These calculated values have been blurred a little, so none is exact.

For Si0.5Ge0.5 on (001) Si with S substitution for either Ge or Si at the interface (2D concentration of 0.84×10¹⁴ atoms per cm²) (remark: the alloy is an ordered stand-in), approximate r²SCAN gives the impurity segregation energy (interface minus bulk Si0.5Ge0.5) as -0.06 eV.
Method: approximate r²SCAN; property: impurity segregation energy (interface minus bulk Si0.25Ge0.75); structure: the Ge/Si0.25Ge0.75(001) heterojunction with Li incorporated interstitially at the interface (2D concentration of 0.79×10¹⁴ atoms per cm²) (remark: the alloy is an ordered stand-in); value: about 0.03 eV.
The interface segregation energy E_seg with respect to bulk Si that approximate r²SCAN assigns to Al replacing Ge or Si at the interface between Ge and the Si(001) substrate (2D concentration of 1.69×10¹⁴ atoms per cm²) is about -0.68 eV.
Applied to GaAs on Ge(001) with N incorporated on Ge sites at the interface (2D concentration of 1.55×10¹⁴ atoms per cm²), approximate r²SCAN gives the interface segregation energy E_seg with respect to bulk Ge as -0.4 eV.
The short answer is that the approximate r²SCAN impurity segregation energy (interface minus bulk Si0.75Ge0.25) for Si0.75Ge0.25 on (001) Si with As substitution for either Ge or Si at the interface (2D concentration of 0.84×10¹⁴ atoms per cm²) (remark: the alloy is an ordered stand-in) is 0.07 eV.
Our approximate HSE estimate of the impurity segregation energy (interface minus bulk GaAs) for the Si-for-Ga or Si-for-In substitution at the heterointerface of In0.5Ga0.5P on (001)-oriented GaAs (2D concentration of 1.56×10¹⁴ atoms per cm²) is about -0.12 eV.
With exchange and correlation described by approximate HSE, the interface segregation energy E_seg with respect to bulk Si for the Si-on-Si0.75Ge0.25(001) heterojunction with Se incorporated on an interfacial Ge or Si lattice site (2D concentration of 1.66×10¹⁴ atoms per cm²) (remark: the alloy is an ordered stand-in) is about -0.03 eV.
